Calculated results with some random noise added

Within approximate HSE06, a complex of a C_Si substitution and P in place of one Si atom in silicon is found to have a binding energy (positive if they attract) (between neutral defects) of -0.55 eV. A vacant Hf site beside Ta substituting for Hf in HfZrO4 in Pc (an ordered alloy) was studied in approximate HSE06 (remark: v_Hf can rearrange into a lower defect), where its energy released by the reaction Ta_Hf(+1) + v_Hf(-2) → Ta_Hf–v_Hf(-1) equals 0.7 eV. A complex of O at an interstitial site and the H_i defect at nearest-neighbour separation in crystalline InGaZnO4, with Ga and Zn ordered in rows was studied in approximate HSE06, where its association energy for H_i(+1) + O_i(-2) → H_i–O_i(-1) equals 1.66 eV. A complex of Ga replacing an As atom and Mg substituting for Ga in zinc-blende GaAs in F-43m was studied in approximate HSE06, where its binding energy, neutral complex from neutral partners equals 1.14 eV. Within approximate HSE06, La at a Zr site paired with a P_Si substitution in ZrSiO4 in I41/amd is found to have a fixed-charge binding energy (q = -2) of -0.1 eV. Ge on C's site next to Sn on C's site in diamond was studied in approximate HSE06 (remark: Ge_C–Sn_C(+1) may not be converged), where its reaction energy gain for Ge_C(0) + Sn_C(0) + h⁺ → Ge_C–Sn_C(+1) equals -1.97 eV. Within approximate HSE06, a Hf atom occupying an Al site paired with Y on the Al site in α-Al2O3 is found to have a charge-neutral pair binding energy of 0.1 eV. Sb on Sn's site next to a vacancy of O in rutile SnO2 was studied in approximate HSE06, where its binding energy (positive if they attract) (Sb_Sn(+1) + v_O(+2) → Sb_Sn–v_O(+3)) equals -0.91 eV. Ba on Hf's site next to In on Hf's site in monoclinic HfO2 in P21/c was studied in approximate HSE06 (remark: the host may rearrange around Ba_Hf–In_Hf(-1); the host may rearrange around Ba_Hf(0)), where its binding energy of the -1 complex equals 0.9 eV. Within approximate HSE06, the Y_Ge-H_i complex in α-quartz GeO2 (remark: Y_Ge can rearrange into a lower defect) is found to have a binding energy (positive if they attract) (Fermi level at mid-gap) of 1.52 eV. Within approximate HSE06, the N_O substitutional defect and H at an interstitial site side by side in B4 ZnO is found to have a binding energy for E_F pinned at the conduction band's bottom of 1.47 eV. A complex of Cl substituting for C and substitutional N on the C sublattice in 4H-SiC was studied in approximate HSE06 (remark: Cl_C–N_C(+4) may not be converged), where its fixed-charge binding energy (q = +4) equals -0.56 eV. Within approximate HSE06, F on O's site next to S on O's site in α-quartz SiO2 in P3221 is found to have a binding energy for E_F pinned at the conduction band's bottom of 0.03 eV. Within approximate HSE06, a nearest-neighbor pair of a V_Mo vacancy and phosphorus at a sulfur site in bulk 2H-MoS2 (remark: P_S–v_Mo(-1) can rearrange into a lower defect; P_S–v_Mo can rearrange into a lower defect) is found to have a pair binding energy for a Fermi level at mid-gap of 0.5 eV. Within approximate HSE06, the Mg-on-Si substitution directly beside the Mg-on-Si substitution in beta-Si3N4 (remark: the host may rearrange around Mg_Si–Mg_Si(0)) is found to have a binding energy (positive if they attract) (Mg_Si(0) + Mg_Si(0) → Mg_Si–Mg_Si(0)) of 1.53 eV. Within approximate HSE06, a nearest-neighbor pair of a fluorine interstitial and germanium at an indium site in bixbyite In2O3 in Ia-3 (remark: Ge_In–F_i can rearrange into a lower defect; F_i can rearrange into a lower defect) is found to have a binding energy (positive if they attract) (Fermi level at mid-gap) of 0.89 eV. The P vacancy as a nearest neighbour of a vacancy on the In sublattice in zinc-blende InP was studied in approximate HSE06 (remark: v_In(0) can rearrange into a lower defect; the host may rearrange around v_In(0); v_In can rearrange into a lower defect), where its stabilization energy of the pair in v_In(0) + v_P(+1) → v_In–v_P(+1) equals 2.28 eV. Within approximate HSE06, the first-neighbour pair formed by substitutional Sc on the Al site and a vacant N site in wurtzite AlN in P63mc is found to have a complex binding energy, Sc_Al(0) + v_N(+2) → Sc_Al–v_N(+2) of 0.66 eV. One Bi atom in place of a host Ge atom adjacent to one N atom in place of a host Ge atom in germanium was studied in approximate HSE06, where its binding energy for all-neutral constituents equals 1.51 eV. Cl occupying one O site and a single H interstitial on neighbouring sites in β-Ga2O3 was studied in approximate HSE06, where its complex binding energy with E_F at mid-gap equals -0.29 eV. Within approximate HSE06, a nearest-neighbor pair of K replacing a Sn atom and a F atom occupying an O site in litharge-type SnO is found to have a binding energy when E_F lies at the valence band's top of 0.71 eV. A complex of substitutional carbon on the nitrogen sublattice and indium at a gallium site in wurtzite GaN was studied in approximate HSE06, where its charge-neutral pair binding energy equals -0.3 eV. Within approximate HSE06, a single C atom replacing B and C on the B sublattice side by side in h-BN is found to have a charge-conserving binding energy for C_B(+1) + C_B(+1) → C_B–C_B(+2) of -1.17 eV. Within approximate HSE06, the O_i defect paired with a vacant Ge site at nearest-neighbour distance in SiGe, ordered as zinc blende (the real alloy is random) (remark: v_Ge–O_i can rearrange into a lower defect; v_Ge(0) can rearrange into a lower defect) is found to have a binding energy (positive if they attract) (v_Ge(0) + O_i(0) → v_Ge–O_i(0)) of 2.67 eV.